Estimates for ideal, clean interfaces

a tetragonal Ta2B(211)/fcc Al(111) junction was studied in estimated r²SCAN+rVV10, where its work of separation equals 3.9 J/m².
P63/mmc Ru(10-11) on F-43m NiMnSb(111) was studied in estimated r²SCAN+rVV10, where its work of separation equals 4.3 J/m².
a trigonal Ag2F(01-11)/trigonal SrMg2As2(10-11) junction was studied in estimated r²SCAN+rVV10 (remark: this method failed a lab check: work of separation), where its work of separation equals 1.3 J/m².
a tetragonal Ba4Sb2O(101)/rhombohedral Al2O3(01-12) junction was studied in estimated r²SCAN+rVV10, where its work of separation equals 1.1 J/m².
Within estimated r²SCAN+rVV10, an orthorhombic PdS2(001)/tetragonal LaCuOS(001) junction is found to have a work of separation of 1 J/m².
Within estimated r²SCAN+rVV10, a cubic AuZn(110)/tetragonal HgCdTe2(001) [zincblende (100)] junction (remark: this method failed a lab check: work of separation) is found to have a work of separation of 0.7 J/m².
a hexagonal Cd(10-10)/6H SiC(0001)B junction was studied in estimated r²SCAN+rVV10 (remark: this method failed a lab check: work of separation), where its work of separation equals 2.3 J/m².
Within estimated r²SCAN+rVV10, a TiO2(101) (P42/mnm)/chalcopyrite CuAlTe2(110) junction is found to have a work of separation of 0.6 J/m².
Pnma Fe3C(010) on R-3c Ga2O3(10-11) was studied in estimated r²SCAN+rVV10 (remark: this method failed a lab check: work of separation), where its work of separation equals 2.9 J/m².
an orthorhombic CuTe(001)/monoclinic In2Ge2O7(110) junction was studied in estimated r²SCAN+rVV10 (remark: this method failed a lab check: work of separation), where its work of separation equals 0.3 J/m².
Pa-3 PdAs2(100) on Fdd2 Sr3As4(110) was studied in estimated r²SCAN+rVV10 (remark: this method failed a lab check: work of separation), where its work of separation equals 1.2 J/m².
Within estimated r²SCAN+rVV10, a tetragonal TiGa3(112)/cubic LaH2(110) junction is found to have a work of separation of 1.5 J/m².
Within estimated r²SCAN+rVV10, a delafossite PtCoO2(01-12)/orthorhombic CuTe(001) junction is found to have a work of separation of 0.6 J/m².
Within estimated r²SCAN+rVV10, a D0a TaNi3(010)/orthorhombic BaGeO3(001) junction (remark: this method failed a lab check: work of separation) is found to have a work of separation of 1.6 J/m².
a B2 HoRh(110)/cubic YSe(100) junction was studied in estimated r²SCAN+rVV10, where its work of separation equals 1.5 J/m².
Within estimated r²SCAN+rVV10, an orthorhombic OsAs2(101)/tetragonal AcOCl(001) junction is found to have a work of separation of 0.8 J/m².
Within estimated r²SCAN+rVV10, a hexagonal Pd2Si(10-10)/orthorhombic SrV2O6(100) junction (remark: this method failed a lab check: work of separation) is found to have a work of separation of 0.9 J/m².
Within estimated r²SCAN+rVV10, an orthorhombic BaPd(010)/monoclinic In6S7(001) junction (remark: this method failed a lab check: work of separation) is found to have a work of separation of 1.1 J/m².
a rhombohedral Zr3O(10-11)/hexagonal LaZn5(10-10) junction was studied in estimated r²SCAN+rVV10, where its work of separation equals 2.9 J/m².
Within estimated r²SCAN+rVV10, a cubic YB12(100)/tetragonal WSi2(001) junction is found to have a work of separation of 3.4 J/m².
a bcc Na(111)/CsCl-type HoHg(111) junction was studied in estimated r²SCAN+rVV10, where its work of separation equals 1.2 J/m².
Within estimated r²SCAN+rVV10, a body-centered tetragonal In(001)/hexagonal ZnO(10-10) junction (remark: this method failed a lab check: work of separation) is found to have a work of separation of 1.1 J/m².
Within estimated r²SCAN+rVV10, a cubic LaZn(100)/body-centered tetragonal In(101) junction is found to have a work of separation of 2 J/m².
Within estimated r²SCAN+rVV10, a rock-salt InTe(111)/SiO2(101) (P41212) junction (remark: this method failed a lab check: work of separation) is found to have a work of separation of 1.6 J/m².
a tetragonal Zr2Si(101)/trigonal TiSe2(0001) junction was studied in estimated r²SCAN+rVV10, where its work of separation equals 1.7 J/m².
Tl(0001)/orthorhombic perovskite-structured LaInO3(100) was studied in estimated r²SCAN+rVV10 (remark: this method failed a lab check: a work of adhesion's change between two substrates), where its work of separation equals 0.8 J/m².
a trigonal Hf2N2S(01-11)/orthorhombic antiperovskite Sr3SiO(010) junction was studied in estimated r²SCAN+rVV10, where its work of separation equals 1.1 J/m².
Within estimated r²SCAN+rVV10, Pbcn V2C(010) on Pnma NiSi(011) is found to have a work of separation of 4 J/m².
Within estimated r²SCAN+rVV10, a tetragonal V3B2(100)/orthorhombic K2PtS2(011) junction (remark: this method failed a lab check: work of separation) is found to have a work of separation of 1.3 J/m².
Within estimated r²SCAN+rVV10, a 1:2 ordered perovskite Ba3MgNb2O9(11-20)/cubic Cs2TeCl6(110) junction is found to have a work of separation of 0.6 J/m².
a cubic LaZn(111)/hexagonal Be(10-11) junction was studied in estimated r²SCAN+rVV10, where its work of separation equals 2.3 J/m².
Within estimated r²SCAN+rVV10, Fm-3m Co(110) on I4/m Ti5Te4(100) is found to have a work of separation of 2.3 J/m².